Predictions of a model fitted to DFT for real and hypothetical materials (not first-principles results).

formula	symmetry	method	result
Y₄Zr₃O₁₂	P-1	ML-r²SCAN	mean linear CTE at 300 K 7.1 ppm/K
N₂In₃Co	P4₃32	ML-r2SCAN, quasi-harmonic to first order	α_V/3 at 300 K (r2SCAN) 10.3 ppm/K
Cr2MnPt9	P4/mmm	ML-r2SCAN, quasi-harmonic to first order	α_V/3 at 300 K (r2SCAN) 9.6 ppm/K
Sc₂Nb₄OsRh	I4/mmm	ML-r2SCAN, quasi-harmonic to first order	α_V/3 at 300 K (r2SCAN) 7.1 ppm/K
TlGa3O6	Pna21	ML-r2SCAN, quasi-harmonic to first order	α_V/3 at 300 K (r2SCAN) 8.1 ppm/K
MgSc₇Ni₂₄	P-3m1	ML-r²SCAN	mean linear CTE at 300 K 11.1 ppm/K
Sc₃TiNi₄	Im-3m	ML-r2SCAN, quasi-harmonic to first order	α_V/3 at 300 K (r2SCAN) 12.0 ppm/K
Hf₃ZrTa₂Mg₂	Pm	ML-r2SCAN, quasi-harmonic to first order	α_V/3 at 300 K (r2SCAN) 8.5 ppm/K
NiBS2	I-42d	ML-r²SCAN	mean linear CTE at 300 K 7.4 ppm/K
TiB	Pnma	ML-r²SCAN	mean linear CTE at 300 K 5.8 ppm/K
NaZn2InTe4	P4212	ML-r2SCAN+rVV10	mean linear CTE at 300 K 13.8 ppm/K
Ta₂AlC	P222₁	ML-r²SCAN	mean linear CTE at 300 K 5.8 ppm/K
GaRuO4	C2/m	ML-r2SCAN, quasi-harmonic to first order	α_V/3 at 300 K (r2SCAN) 4.9 ppm/K
Zr₃Cu₄Ni₂O₁₂	Pc	ML-r2SCAN+U	mean linear CTE at 300 K 7.8 ppm/K
Ca₅Tm₃Ag₃B₁₂Ir₁₂	P4₂/n	ML-r²SCAN	mean linear CTE at 300 K 7.5 ppm/K
Ba2Y2InPS9	P212121	ML-r²SCAN	mean linear CTE at 300 K 13.5 ppm/K